Q: What does ML-r2SCAN+rVV10 with HSE06 band edges give for tetragonal CaO2(001)/spinel ZnRh2O4(110)?
A: The ΔE_v (CaO2 relative to ZnRh2O4) is -0.78 eV.

Q: What does ML-r2SCAN+rVV10 with HSE06 band edges give for Pnna BiTaO4(010) on R-3m RbTmO2(10-11), fit 2 (remark: 4f levels left out)?
A: The ΔE_v (BiTaO4 relative to RbTmO2) is 0.07 eV.

Q: What does ML-r2SCAN+rVV10 with HSE06 band edges give for Pm-3m CsCl(110) on Ia-3d Gd3Ga5O12(110) (remark: 4f levels left out)?
A: The ΔE_v (CsCl relative to Gd3Ga5O12) is -0.46 eV.

Task: estimate the ML-r2SCAN+rVV10 with HSE06 band edges result for cubic YN(100)/orthorhombic Bi2MoO6(120).
Answer: ΔE_v (YN relative to Bi2MoO6) 2.09 eV

Task: estimate the ML-r2SCAN+rVV10 with HSE06 band edges result for orthorhombic ScAlN2(110) [wurtzite (10-10)]/loellingite FeAs2(101), lattice match 3.
Answer: ΔE_v (ScAlN2 relative to FeAs2) -1.71 eV

Q: What does ML-r2SCAN+rVV10 with HSE06 band edges give for tetragonal CdZnTe2(100) [zincblende (110)]/cubic C(111)?
A: The ΔE_v (CdZnTe2 relative to C) is 0.45 eV.

Q: What does ML-r2SCAN+rVV10 with HSE06 band edges give for SiC(110) (F-43m)/tetragonal CuGaS2(110), lattice match 2?
A: The ΔE_v (SiC relative to CuGaS2) is -0.52 eV.

Task: estimate the ML-r2SCAN+rVV10 with HSE06 band edges result for rhombohedral AlF3(01-12)/B3 AlSb(110).
Answer: ΔE_v (AlF3 relative to AlSb) -7.16 eV

Q: What does ML-r2SCAN+rVV10 with HSE06 band edges give for cubic CdS(100)/cubic InAs(110)?
A: The ΔE_v (CdS relative to InAs) is -1.24 eV.

Q: What does ML-r2SCAN+rVV10 with HSE06 band edges give for R-3m Cs2O(0001) on Fdd2 Ba3P4(010)?
A: The ΔE_v (Cs2O relative to Ba3P4) is -0.14 eV.

Q: What does ML-r2SCAN+rVV10 with HSE06 band edges give for rhombohedral TlSbTe2(10-14)/monoclinic HfO2(10-1)?
A: The ΔE_v (TlSbTe2 relative to HfO2) is 3.16 eV.

Task: estimate the ML-r2SCAN+rVV10 with HSE06 band edges result for cubic ZrOS(110)/hexagonal BaAgSb(10-10).
Answer: ΔE_v (ZrOS relative to BaAgSb) -3.13 eV

Q: What does ML-r2SCAN+rVV10 with HSE06 band edges give for cubic NaCl(100)/cubic NaF(100)?
A: The ΔE_v (NaCl relative to NaF) is 1.50 eV.

Task: estimate the ML-r2SCAN+rVV10 with HSE06 band edges result for orthorhombic K2S3(110)/tetragonal BaTiO3(100).
Answer: ΔE_v (K2S3 relative to BaTiO3) 2.10 eV

Task: estimate the ML-r2SCAN+rVV10 with HSE06 band edges result for cubic TiCoSb(100)/ilmenite-type CaSnO3(10-14).
Answer: ΔE_v (TiCoSb relative to CaSnO3) 3.38 eV

Task: estimate the ML-r2SCAN+rVV10 with HSE06 band edges result for β-Li3Sb(110)/t-ZrO2(100).
Answer: ΔE_v (Li3Sb relative to ZrO2) 4.51 eV

Task: estimate the ML-r2SCAN+rVV10 with HSE06 band edges result for hexagonal WS2(0001)/P-AuBr(001).
Answer: ΔE_v (WS2 relative to AuBr) 0.38 eV

Task: estimate the ML-r2SCAN+rVV10 with HSE06 band edges result for orthorhombic Sb2S3(100)/orthorhombic InGaN2(100) [wurtzite (11-20)].
Answer: ΔE_v (Sb2S3 relative to InGaN2) 0.51 eV

Task: estimate the ML-r2SCAN+rVV10 with HSE06 band edges result for tetragonal MgF2(110)/orthorhombic Sr2SnS4(010).
Answer: ΔE_v (MgF2 relative to Sr2SnS4) -5.08 eV

Task: estimate the ML-r2SCAN+rVV10 with HSE06 band edges result for tetragonal BaTiO3(100)/orthorhombic perovskite BaTiO3(100).
Answer: ΔE_v (film relative to the substrate) 0.20 eV

Task: estimate the ML-r2SCAN+rVV10 with HSE06 band edges result for InSe(0001) (P-6m2)/tetragonal PbTiO3(100).
Answer: ΔE_v (InSe relative to PbTiO3) 0.38 eV

Task: estimate the ML-r2SCAN+rVV10 with HSE06 band edges result for trigonal MgI2(0001)/hexagonal CdSe(11-20).
Answer: ΔE_v (MgI2 relative to CdSe) -0.75 eV

Q: What does ML-r2SCAN+rVV10 with HSE06 band edges give for orthorhombic MoO3(100)/trigonal SrZn2As2(0001)?
A: The ΔE_v (MoO3 relative to SrZn2As2) is -2.89 eV.

Q: What does ML-r2SCAN+rVV10 with HSE06 band edges give for cubic Cu3NbSe4(110)/tetragonal CuGaSe2(101)?
A: The ΔE_v (Cu3NbSe4 relative to CuGaSe2) is -0.14 eV.